Estimated by a model fitted to DFT

Crystal; Symmetry; System; Functional; Complex binding energy, As_C(+1) + v_C(0) → As_C–v_C(+1) [eV]
4H-SiC; P63mc; As-on-C substitution paired with the V_C defect at nearest-neighbour distance; estimated HSE06; 1.04